{"formula": "triclinic Ti3S2", "sg": "P-1", "xc": "ML-r2SCAN+rVV10", "smallest principal value of unscreened ħω_p [eV]": 1.48}
{"formula": "tetragonal In12Pt", "sg": "I4/mmm", "xc": "ML-r²SCAN", "smallest principal value of unscreened ħω_p [eV]": 6.14}
{"formula": "hexagonal Nb2TiN3", "sg": "P63/mmc", "xc": "ML-r²SCAN", "smallest principal value of unscreened ħω_p [eV]": 3.40}
{"formula": "tetragonal Al2VAsRu6Pt6", "sg": "I4/m", "xc": "ML-r²SCAN", "smallest principal value of unscreened ħω_p [eV]": 2.80}
{"formula": "tetragonal Ga2PtRu", "sg": "P4/mmm", "xc": "ML-r²SCAN", "smallest principal value of unscreened ħω_p [eV]": 4.69}
{"formula": "monoclinic Rh4Ga4In3Zr2", "sg": "Cm", "xc": "ML-r²SCAN", "smallest principal value of unscreened ħω_p [eV]": 2.31}
{"formula": "rhombohedral Ca3N", "sg": "R-3c", "xc": "ML-r²SCAN", "smallest principal value of unscreened ħω_p [eV]": 2.40}
{"formula": "AuGe2Se", "sg": "Pmmm", "xc": "ML-r²SCAN", "smallest principal value of unscreened ħω_p [eV]": 5.05}
{"formula": "trigonal VNb3S2As2", "sg": "P3m1", "xc": "ML-r²SCAN", "smallest principal value of unscreened ħω_p [eV]": 2.09}
{"formula": "Sc2Pd3Al", "sg": "P63/mmc", "xc": "ML-r²SCAN", "smallest principal value of unscreened ħω_p [eV]": 2.97}
{"formula": "monoclinic GaPd3Ag", "sg": "P21/m", "xc": "ML-r²SCAN", "smallest principal value of unscreened ħω_p [eV]": 4.70}
{"formula": "hexagonal In3NiCa3Ge2", "sg": "P-62m", "xc": "ML-r²SCAN", "smallest principal value of unscreened ħω_p [eV]": 2.84}
{"formula": "orthorhombic Rh2RuV3", "sg": "Cmmm", "xc": "ML-r²SCAN", "smallest principal value of unscreened ħω_p [eV]": 3.55}
{"formula": "monoclinic RuNi3Ge4", "sg": "Pm", "xc": "ML-r²SCAN", "smallest principal value of unscreened ħω_p [eV]": 2.24}
{"formula": "orthorhombic ScC2", "sg": "Pca21", "xc": "ML-r²SCAN", "smallest principal value of unscreened ħω_p [eV]": 2.46}
{"formula": "Pd2CuZn", "sg": "P4/mmm", "xc": "ML-r²SCAN", "smallest principal value of unscreened ħω_p [eV]": 5.94}